1. NiO(100)/KYS₂(101̄4) interface: ML-r2SCAN+rVV10 minimum atom–atom distance between film and substrate 2.3 Å